Neural-network predictions for real and hypothetical materials (not simulated directly).

ML-r²SCAN run on amorphous Co68Y27Cr5 (remark: a learned potential made the glass; the modulus is about 15% above a fully relaxed glass's) finished: Young's modulus of elasticity = 81 GPa
ML-r²SCAN+rVV10 run on amorphous Ta₀.₇₈Te₀.₁₄Nb₀.₀₈Ox (remark: a learned potential made the glass) finished: Young's modulus of elasticity = 84 GPa
ML-r²SCAN+rVV10 run on amorphous SiCNH (atomic ratio Si:C:N:H = 77:10:4:9, mass density 2.350 g cm⁻³) (remark: a learned potential made the glass) finished: Young's modulus of elasticity = 122 GPa
ML-r²SCAN+rVV10 run on amorphous Y76Ti24 oxide (remark: a learned potential made the glass) finished: Young's modulus of elasticity = 117 GPa